Estimates, from a fitted model

ML-estimated elastic constant C12 [GPa]
PdIrCl6 | 10.9
Mn9Al30Ag | 50.0
Cs2LuAgF6 (#225) | 33.5
Ir0.8645Co0.0455Se2 | 72
Al0.68Mg0.12Co6.32W0.88 | 166
NdHf (#166) | 38.7
FePtF6 | 4.42
BaTi2Ga4O11 | 115